Estimated by a model fitted to DFT

Within surrogate r2SCAN+rVV10, Im-3m W(110) on I4/mcm Hf2Ge(101) is found to have a work of separation per unit area of 4.14 J m-2.